Within ML-r²SCAN with spin–orbit coupling, H7 Li1 O1 Si8 (space group P212121, no. 19) is found to have a valence spin splitting of 0.02 meV.
Within ML-r2SCAN, Co1 La1 Rh1 Sn1 (space group F-43m, no. 216) is found to have a wavelength (dip in reflectance) of 545 nm.
Au9 Ba1 Pd3 (space group C2/m, no. 12) was studied in ML-r2SCAN, where its Poisson ratio equals 0.390.
Mn2 Se3 Si1 Tb1 Te1 (space group Cm, no. 8) (at 300 K) was studied in ML-r2SCAN, where its median free path (heat carriers) equals 23.4 nm.
Ir3 Sn1 W2 (space group P4/nmm, no. 129) was studied in ML-r²SCAN+rVV10, where its volume equals 15.7 Å³/atom.
Within ML-r²SCAN+rVV10 with HSE06 band edges, a Cl_Se center in Ag1 Cl1 Se3 Tl2 (space group P21/m, no. 11) (in the growth that favours it most) (remark: further charges may be stable) is found to have a formation energy with Fermi level at valence band top (charge 0) of 0.84 eV.
Within ML-r2SCAN, Al1 Au4 Co4 Sn1 Y5 (space group R3m, no. 160) is found to have a unscreened plasma energy of free electrons of 2.35 eV.
Tm2Zr2O7 (space group Fd-3m) was studied in ML-r²SCAN+U and HSE06, where its reflectance below the gap equals 0.117.
Cl6 Cu1 F3 Ga1 Ir1 (space group P-1, no. 2) was studied in ML-r2SCAN, where its Debye temperature equals 203 K.
Within ML-r2SCAN, Ba1 Ge2 Pd1 Sn1 (space group I-4m2, no. 119) is found to have an interband ε2 (0.5 eV) of 55.
In1 Pd1 Zr1 (space group Pnma, no. 62) was studied in ML-r2SCAN, where its estimated band gap with spin-orbit coupling equals 0.00 eV.
P1 S1 Tb1 (space group Pnma, no. 62) was studied in ML-r2SCAN, where its vibrational free energy (298 K) equals -3 meV/atom.
Within ML-r²SCAN+U, Mn3 O7 Zn1 (space group R-3, no. 148) is found to have a hole mass (in the ab plane) of 6.3 m_e.
ScCu3Al9 (space group C2/m) was studied in ML-r2SCAN, where its permittivity at 633 nm (ε2) equals 33.4.
Bi2 K3 La1 Te6 (space group C2/m, no. 12) was studied in ML-r²SCAN with spin–orbit coupling, where its r2SCAN gap with the coupling equals 1.38 eV.
Within ML-r2SCAN, Lu2Zr2O7 (space group Fd-3m) is found to have a Debye temperature of 506 K.
SrMg2Ru4Al (space group R-3m) was studied in ML-r2SCAN, where its least unscreened plasma energy over polarisations equals 1.76 eV.
Within ML-r2SCAN, B24 Li4 Mo4 Nb1 Zn3 (space group Pmc21, no. 26) is found to have a reflectance (633 nm) of 43.2 %.
Ag2 Ge1 Mn1 Te4 (space group I-4, no. 82) was studied in ML-r²SCAN+rVV10, where its distance to the next valence band equals 0.020 eV.
Be2 Co1 Nb2 O8 (space group C2/c, no. 15) was studied in ML-r²SCAN+U, where its log moment slope with log volume equals 0.00.
Sn2H3Br (space group P-3m1) was studied in ML-r²SCAN and HSE06, where its strongest infrared line's intensity equals 3880 km/mol.
Within ML-r2SCAN, YCuS2 (space group P21/c) is found to have a hole density of states mass of 1.07 m_e.
Within ML-r²SCAN+rVV10, Ag2 Al1 In1 Te4 (space group I-42m, no. 121) is found to have a vibrational free energy (200 K) of -17.0 meV/atom.
Ca4 Ga1 In2 (space group R-3m, no. 166) was studied in ML-r2SCAN, where its elastic constant (C44) equals 21.8 GPa.
Ru1 Y1 Zr2 (space group Pnma, no. 62) was studied in ML-r2SCAN, where its interband ε2 (0.5 eV) equals 76.
Within ML-r2SCAN, Ir5 Sr1 (space group P6/mmm, no. 191) is found to have a zero point energy of 22.8 meV/atom.
Gd6SeO12 (space group R-3) was studied in ML-r2SCAN, where its distance to the next conduction band of its spin equals 1.44 eV.
Y3MgAgIr2In2 (space group Amm2) was studied in ML-r2SCAN, where its unscreened plasma energy of free electrons equals 3.51 eV.
Within ML-r2SCAN, Ge5 Ni5 Ru2 (space group C2/m, no. 12) is found to have a resistivity times mean free path of 21.6 ×10⁻¹⁶ Ω m².
Bi1 In1 Rh1 (space group F-43m, no. 216) was studied in ML-r2SCAN, where its cohesive energy with spin-orbit coupling equals 3.36 eV/atom.
Cu1 La3 P1 Se7 (space group P63, no. 173) was studied in ML-r²SCAN+rVV10, where its electron mass (along c) equals 0.79 m_e.
C3H8CaNO7Bi (space group P21) was studied in ML-r²SCAN+rVV10, where its estimated least direct gap equals 4.25 eV.